formula, symmetry, case, method, remark, result
CrSbTe, No. 198, "vacant antimony site, in the growth that favours it most", ML-r²SCAN with HSE06 band edges, further charges may be stable, formation energy with the Fermi level at midgap 2.03 eV
amorphous SiO2–HfO2 dielectric stack incorporating a layer of Li–Sc–O with cation fractions of 50% Li and 50% Sc, -, -, ML-DFT-r2SCAN, a learned potential made the glass; this method failed a lab check; the HfO2 is largely crystalline, threshold voltage shift -0.590 V